# Approximate values from a learned model for possibly hypothetical materials (not first-principles results)

Calculations on Pb(111) on Li-ended LiAlO2(101) (γ-LiAlO2 structure) with ML-r2SCAN+rVV10 yield an interface distance d_int of 2.2 Å.
With ML-r2SCAN+rVV10, we obtain for CoAl(110) on YF3(010) (β-YF3 structure) an interface distance d_int of 2.2 Å.
With ML-r2SCAN+rVV10, we obtain for CuAu(101) on V-ended V3Si(001) (A15 structure) an interface distance d_int of 1.8 Å.
Calculations on rock salt-type TaC(001) with a Pd(111) overlayer with ML-r2SCAN+rVV10 yield an interface distance d_int of 2.2 Å.
With ML-r2SCAN+rVV10, we obtain for ζ-Fe2N-type Mo2C(110) with an Ir(001) overlayer an interface distance d_int of 1.7 Å.
Calculations on B-terminated CuAl2-type Mo2B(001) with a Sr(001) overlayer with ML-r2SCAN+rVV10 yield an interface distance d_int of 2.0 Å.
Calculations on Mo-terminated A15-type Mo3Si(001) with a Tl(0001) overlayer with ML-r2SCAN+rVV10 yield an interface distance d_int of 2.1 Å.
Calculations on Pd-terminated delafossite-type PdCoO2(0001) with a Pd(111) overlayer with ML-r2SCAN+rVV10 yield an interface distance d_int of 2.3 Å.
Calculations on CuPd(110) on LaInO3(001) (orthorhombic perovskite structure) with ML-r2SCAN+rVV10 yield an interface distance d_int of 1.8 Å.
With ML-r2SCAN+rVV10, we obtain for zircon-type YVO4(110) with a Rh(001) overlayer an interface distance d_int of 1.6 Å.
Calculations on Ni(111) on Mo2N(101) (anti-anatase structure) with ML-r2SCAN+rVV10 yield an interface distance d_int of 1.6 Å.
With ML-r2SCAN+rVV10, we obtain for rock salt-type VN(110) with an In(101) overlayer an interface distance d_int of 2.2 Å.
With ML-r2SCAN+rVV10, we obtain for rock salt-type CaO(110) with a TiN(001) overlayer an interface distance d_int of 2.2 Å.
With ML-r2SCAN+rVV10, we obtain for Sr(111) on Pt2Si(101) (ThH2 structure) an interface distance d_int of 2.1 Å.
With ML-r2SCAN+rVV10, we obtain for Ti-terminated 312 MAX-type Ti3AlC2(0001) with a CuAu(101) overlayer an interface distance d_int of 2.2 Å.
With ML-r2SCAN+rVV10, we obtain for Ti-terminated aluminium diboride-type TiB2(0001) with a Na(110) overlayer an interface distance d_int of 2.9 Å.
Calculations on TaN-terminated ε-Fe2N-type Ta2N(10−11) with a Pt3Sn(111) overlayer with ML-r2SCAN+rVV10 yield an interface distance d_int of 2.0 Å.
Calculations on TiAl-terminated antiperovskite-type Ti3AlN(111) with a Sn(100) overlayer with ML-r2SCAN+rVV10 yield an interface distance d_int of 2.3 Å.
With ML-r2SCAN+rVV10, we obtain for CrB-type YSi(111) with a CuPd(110) overlayer an interface distance d_int of 1.8 Å.
Calculations on scheelite-type SrMoO4(112) with a CoAl(110) overlayer with ML-r2SCAN+rVV10 yield an interface distance d_int of 1.3 Å.
Calculations on V-terminated 211 MAX-type V2AlC(0001) with an Ir(111) overlayer with ML-r2SCAN+rVV10 yield an interface distance d_int of 2.2 Å.
Calculations on Pt(001) on TeO2(101) (paratellurite structure) with ML-r2SCAN+rVV10 yield an interface distance d_int of 2.0 Å.
With ML-r2SCAN+rVV10, we obtain for Zn(0001) on Mg-ended KMgF3(001) (cubic perovskite structure) an interface distance d_int of 2.9 Å.
With ML-r2SCAN+rVV10, we obtain for Co(0001) on SrVO3(110) (cubic perovskite structure) an interface distance d_int of 1.3 Å.
With ML-r2SCAN+rVV10, we obtain for zircon-type ZrSiO4(101) with a Na(110) overlayer an interface distance d_int of 1.9 Å.
With ML-r2SCAN+rVV10, we obtain for antifluorite-type Li2O(110) with a RuAl(110) overlayer an interface distance d_int of 2.2 Å.
Calculations on Sb(0001) on VB(111) (CrB structure) with ML-r2SCAN+rVV10 yield an interface distance d_int of 2.0 Å.
Calculations on orthorhombic perovskite-type YAlO3(100) with a Pt(111) overlayer with ML-r2SCAN+rVV10 yield an interface distance d_int of 2.0 Å.
With ML-r2SCAN+rVV10, we obtain for spinel-type MgAl2O4(001) with a Ti(0001) overlayer an interface distance d_int of 1.8 Å.
Calculations on TaN-terminated ε-Fe2N-type Ta2N(−12−11) with an Al(001) overlayer with ML-r2SCAN+rVV10 yield an interface distance d_int of 2.0 Å.
With ML-r2SCAN+rVV10, we obtain for Pd(001) on NiSi2(110) (fluorite structure) an interface distance d_int of 1.7 Å.
With ML-r2SCAN+rVV10, we obtain for orthorhombic perovskite-type CaTiO3(001) with an AgMg(110) overlayer an interface distance d_int of 1.8 Å.